Task: estimate the ML-r²SCAN result for a CdTa/a-Al2O3 gate stack (remark: a learned potential made the glass).
Answer: unrelaxed work of separation 0.74 J/m²